Estimates, from a fitted model

For each compound: ML-estimated ionisation energy [eV]; ML-estimated enthalpy of formation ΔH_f [eV/atom]; ML-estimated optical dielectric constant; ML-estimated thermal conductivity [W/(m K)]; ML-estimated dielectric constant
europium(III) iodide: 5.97 -1.50 5.5 0.95 8.0
Eu0.95Yb0.05O: 2.69 -3.17 7.8 2.31 29.8
Sr2PI: 4.36 -1.63 5.1 1.68 10.5
NaAlOF6: 9.37 -2.46 2.1 2.37 4.77
NaNbGe2O7: 8.20 -2.26 3.4 2.08 11.9
Hg0.2Zn0.8S: 6.91 -0.85 5.6 2.18 9.8
VCuS2 (Pnma): 5.64 -0.84 13 1.69 17.9
SrCa2As2: 3.84 -1.33 6.7 3.42 13.2
LaN0.705Sb0.235 (Fm-3m, No. 225): 3.25 -1.49 12 2.06 42.8
Si3C3N7: 7.51 -0.45 3.3 27.6 5.6
OH5P2SnCl3: 7.05 -0.65 3.3 1.00 7.7
SiTe0.4Se1.6: 5.96 -0.48 5.4 2.53 6.9
GaO: 6.47 -1.99 3.9 20.1 7.8
Zn0.55Sn1.45N2: 5.30 -0.04 7.4 13.7 16.6
Mg2SrP2 (P-3m1, No. 164): 4.58 -1.13 6.9 6.8 12.6
CuPtS2: 5.91 -0.35 13 6.8 13.9
AlP0.05Sb0.95: 5.26 -0.28 10 21.0 12.0
H5SnCN2Cl3: 6.83 -0.49 3.1 1.09 7.1
Fe0.5Tl0.5I3: 6.00 -0.31 6.5 0.50 8.2
BaCuTeH: 4.31 -0.86 6.9 1.84 12.1
NaBiTe2F6: 6.29 -2.06 3.5 0.85 12.8
cobalt(III) bromide: 7.20 -0.59 5.2 1.28 5.8
ordered Al0.8In0.2As: 5.75 -0.53 9 12.4 10.9